Estimated by a model fitted to DFT

surrogate r2SCAN+rVV10 run on tetragonal Ba2HfS4 (110) on orthorhombic SrH2 (011) finished: work of separation W_sep = 0.97 J m-2
surrogate r2SCAN+rVV10 run on rhombohedral RbSmS2 (10-14) on tetragonal CuBSe2 (110) finished: work of separation W_sep = 0.38 J m-2